| Crystal | Symmetry | System | Theory | Remark | Result |
|---|---|---|---|---|---|
| melt-quenched amorphous AsSbSeS (atomic ratio As:Sb:Se:S = 18:17:35:30) | - | - | ML-r2SCAN+D3 | a learned potential made the glass | energy of formation -0.1 eV per atom |
| Li5Ta6Cu25Te40Mo4 | P-4m2 | (116) surface, from the bulk band edges | ML-HSE06 hybrid DFT | - | VBM depth below vacuum 5.0 eV |
| Pb3Ni/a-SiO2 gate stack | - | - | ML-r2SCAN meta-GGA | a learned potential made the glass; this method failed a lab check | Φm,eff 3.9 eV |
| CuV2F12 | P-1 | - | ML-r2SCAN+U+rVV10 | - | incompressibility 26 GPa |
| amorphous Hf76Si15Ti9 oxide | - | - | ML-r2SCAN with HSE06's shift | a learned potential made the glass; this method failed a lab check | predicted band gap energy by the Tauc method 4.4 eV |
| amorphous Al67Si26Zr7 oxide | - | - | ML-r2SCAN+rVV10 | a learned potential made the glass | formation energy E_f -3.2 eV per atom |
| Zn4Cd2Ga3Hg6Te9I13 | Cc | - | ML-HSE06 hybrid DFT | - | predicted bandgap energy 1.9 eV |
| RhLi12As23 | P1 | (1-10) surface | ML-r2SCAN+rVV10 | - | surface energy 0.4 J/m^2 |
| SmAgUO5 | P-1 | - | ML-r2SCAN+rVV10 | - | G 36 GPa |
| Zn2MgGeSe4 | I-42m | Zn vacancy diffusion, ion charge: 1, path: the easiest | ML-HSE06 on a learned potential's paths | - | migration energy barrier 0.9 eV |
| Zr4AlS2 | Cmcm | (110) surface | ML-r2SCAN meta-GGA | - | surface energy 1.4 J/m^2 |
| a-WNiB (atomic ratio W:Ni:B = 45:32:23) | - | - | ML-r2SCAN meta-GGA | a learned potential made the glass | formation energy E_f 0.1 eV per atom |